Machine-learning estimates, not calculations

Within estimated r2SCAN+rVV10, Immm Nb3B4(001) on P4/mbm Ta3B2(100) is found to have an interfacial work of separation of 5.6 J/m^2.
cubic HfO2(110)/cubic Sc4C3(110) was studied in estimated r2SCAN+rVV10, where its interfacial work of separation equals 3.6 J/m^2.
TaN(11-20) [P-6m2]/rhombohedral LiPb(10-11) was studied in estimated r2SCAN+rVV10, where its interfacial work of separation equals 2.4 J/m^2.
monoclinic Nb6C5(11-1)/orthorhombic PtGe(001) was studied in estimated r2SCAN+rVV10, where its interfacial work of separation equals 3 J/m^2.
Within estimated r2SCAN+rVV10, TiSi2(010) [Cmcm]/TaN(10-11) [P-62m] is found to have an interfacial work of separation of 3.1 J/m^2.
hexagonal Ru2B3(10-12)/cubic SrHg(100) was studied in estimated r2SCAN+rVV10, where its interfacial work of separation equals 2.6 J/m^2.
cubic LaB6(111)/cubic PrMg2(111) was studied in estimated r2SCAN+rVV10, where its interfacial work of separation equals 2.2 J/m^2.
orthorhombic BaPbO3(121)/cubic PbSe(110) was studied in estimated r2SCAN+rVV10, where its interfacial work of separation equals 1 J/m^2.